Estimated by a model fitted to DFT

ML-HSE06 gives the first-neighbour pair formed by a single Cu interstitial and P on the Si sublattice in zinc-blende SiGe (F-43m) (an ordered alloy) a E_B (neutral) of 0.76 eV.

ML-HSE06 predicts that Si on the B sublattice paired with an interstitial Na atom at nearest-neighbour distance in c-BN has a binding energy (positive if they attract) (Si_B(+1) + Na_i(0) → Si_B–Na_i(+1)) of 0.69 eV.

surrogate HSE06 gives one K atom in an interstitial position directly beside C at an interstitial site in low quartz (SiO2) an association energy for C_i(+1) + K_i(+1) → C_i–K_i(+2) of -0.6 eV.

estimated HSE06 predicts that a nearest-neighbor pair of calcium substituting for tungsten and boron on the tungsten site in bulk 2H-WS2 has a binding energy of the complex formed via B_W(-1) + Ca_W(-1) → B_W–Ca_W(-2) of 0.89 eV.

estimated HSE06 gives Hf on Ge's site next to Nb on Ge's site in rutile GeO2 a binding energy of the complex formed via Hf_Ge(0) + Nb_Ge(+1) → Hf_Ge–Nb_Ge(+1) of 0.16 eV.

surrogate HSE06 gives the nearest-neighbour configuration of one Na atom in an interstitial position and In on the La sublattice in hexagonal La2O3 a E_B (neutral) of 0.73 eV.

ML-estimated HSE06 gives the K_Al-Si_La complex in rhombohedral LaAlO3 a binding energy of the pair in charge state -2 of 0.92 eV.

ML-HSE06 gives interstitial Zn adjacent to one K atom in an interstitial position in wurtzite ZnO (P63mc) a binding energy of the +1 complex of -0.39 eV.